Predictions of a model fitted to DFT.

[ML-r²SCAN with HSE06 band edges] Ni3Al/ZnO (0001) stack (remark: this method failed a lab check): n-type SBH = -0.5 eV
[ML-r²SCAN with HSE06 band edges] Ti3Au/AlN (000-1) stack (remark: this method failed a lab check): n-type SBH = 1.3 eV
[ML-r²SCAN with HSE06 band edges] Ni2P on In2AsP(001) (remark: this method failed a lab check): n-type SBH = 0.0 eV
[ML-r²SCAN with HSE06 band edges] TaC on Ge(111) (remark: this method failed a lab check): n-type SBH = 0.6 eV
[ML-r²SCAN with HSE06 band edges] Rh3Se8 on O-terminated diamond(001) (remark: this method failed a lab check): n-type SBH = 2.6 eV
[ML-r²SCAN with HSE06 band edges] VPt/ZnS (001) stack (remark: this method failed a lab check): n-type SBH = 1.2 eV
[ML-r²SCAN with HSE06 band edges] HfRh/InGaAs2 (001) stack (remark: this method failed a lab check): n-type SBH = -0.2 eV
[ML-r²SCAN with HSE06 band edges] YGa6/6H-SiC (0001) stack (remark: this method failed a lab check): n-type SBH = 0.9 eV
[ML-r²SCAN with HSE06 band edges] Ni2B/InGaAs2 (001) stack (remark: this method failed a lab check): n-type SBH = 0.0 eV
[ML-r²SCAN with HSE06 band edges] Pt3Sn/BP (110) stack (remark: this method failed a lab check): n-type SBH = 1.2 eV
[ML-r²SCAN with HSE06 band edges] Zr2Si/AlGaN2 (000-1) stack (remark: this method failed a lab check): n-type SBH = 1.6 eV
[ML-r²SCAN with HSE06 band edges] PdTe2/diamond (111) stack (remark: this method failed a lab check): n-type SBH = 3.9 eV